## MgB4O7 (space group Pmn21)
ML-r2SCAN+D4 results
remark: without LO-TO splitting
highest optical phonon frequency at Γ: 1301 cm⁻¹

## O6Sb6Se6W (space group #87)
ML-r2SCAN+rVV10 results
remark: without LO-TO splitting
highest optical phonon frequency at Γ: 690 cm⁻¹